MoSi2/ZnO (10-10) contact by ML-r2SCAN with HSE06 band edges (remark: this method failed a lab check) -> Schottky barrier Φn -0.1 eV
KScP2S6 [Fdd2], at 300 K by ML-r2SCAN+rVV10 -> kL (no isotope scattering) 0.7 W/(m K)
glassy Ag46Ti45Si9 by ML-r2SCAN+rVV10 (remark: a learned potential made the glass) -> E_form 0.1 eV/atom
AuPdTb4 [Pmn2_1] by ML-r2SCAN (remark: 4f levels left out) -> predicted E_gap 0.0 eV